- Au₂Mg₂Pd₅ (#2): ML-r²SCAN maximum plasma frequency 5.4 eV
- Bi₂In₉Pd₂₄RuTa₂ (#83): ML-r²SCAN maximum plasma frequency 3.2 eV
- AuGe₂Pd₉ (#123): ML-r²SCAN maximum plasma frequency 3.6 eV
- Y4SeS4 (C2/m): ML-r²SCAN maximum plasma frequency 4.1 eV